YLaAu2 (Amm2) by ML-r2SCAN => cohesive energy with spin-orbit coupling 4.7 eV/atom
C15H11BrO (P-1) by ML-r²SCAN+rVV10 => density 1.7 g/cm³
Ir1 Nb2 Pd1 (P4/mmm, #123) by ML-r2SCAN => reflectance (450 nm) 58 %
Al2 Pd2 Pt1 Zn1 (Pmc2₁, #26) by ML-r2SCAN => wavelength (dip in reflectance) 431 nm